| Formula | Symmetry | Method | Optical reflectivity R at 650 nm [%] |
|---|---|---|---|
| Ag1 La1 Sn1 Sr1 | No. 216 | ML-r²SCAN | 48 |
| Ag2 C3 Mg1 Sn6 Zn2 | No. 38 | ML-r²SCAN | 58 |
| As2 Ca2 Ni3 | No. 6 | ML-r²SCAN | 48 |
| Pd1 Y2 | No. 62 | ML-r²SCAN | 53 |
| Al1 C4 Fe6 Ga1 V4 | No. 187 | ML-r²SCAN | 55 |
| Ca2 Hf2 Pt15 Sr1 Zr1 | No. 35 | ML-r²SCAN | 57 |
| P1 Zr4 | No. 74 | ML-r²SCAN | 57 |
| In2 Mo1 Ni9 | No. 123 | ML-r²SCAN | 68 |
| Au1 La2 Se1 | No. 166 | ML-r2SCAN+rVV10 | 54 |
| Ge2 Sn1 Y2 | No. 127 | ML-r²SCAN | 57 |
| Ba1 Ge1 Pd2 Sn1 | No. 107 | ML-r²SCAN | 55 |
| PdNiBi6 | R-3 | ML-r2SCAN+rVV10 | 74 |
| In12 Sc1 Sr3 | No. 123 | ML-r²SCAN | 80 |
| Ni2 Si1 Te4 | No. 6 | ML-r2SCAN+rVV10 | 48 |
| Ir1 Si2 Zr1 | No. 189 | ML-r²SCAN | 49 |
| Hf2 Ni3 Zn2 | No. 166 | ML-r²SCAN | 54 |
| Al1 La1 Mn2 Ti1 | No. 119 | ML-r²SCAN | 57 |
| Bi1 Mg1 Rh4 | No. 216 | ML-r²SCAN | 71 |
| Ca3 Pd10 Y2 Zn5 | No. 64 | ML-r²SCAN | 61 |
| C8 Sc5 V2 W4 Y2 | No. 71 | ML-r²SCAN | 46 |
| ZrRh3Ga2 | P-3m1 | ML-r²SCAN | 46 |
| Nb4O2BiTe | P-6m2 | ML-r²SCAN | 55 |
| Ge2 La1 Pt3 | No. 189 | ML-r²SCAN | 51 |
| Ga5 Sn1 Zn1 | No. 123 | ML-r²SCAN | 89 |